Properties predicted by machine learning for real and hypothetical materials:

a-Sn0.5Ga0.37Zn0.13O1.685 by ML-r2SCAN+rVV10 (remark: a learned potential made the glass) => Young's modulus (Y) 126 GPa
amorphous Mg10Se90 by ML-r2SCAN+rVV10 (remark: a learned potential made the glass) => Young's modulus (Y) 14.4 GPa
a-N37Ta30Zn33 (2.317 g/cm3) by ML-r2SCAN+rVV10 (remark: a learned potential made the glass) => Young's modulus (Y) 154 GPa
amorphous Si41Al33B26 oxide by ML-r2SCAN+rVV10 (remark: a learned potential made the glass) => Young's modulus (Y) 66 GPa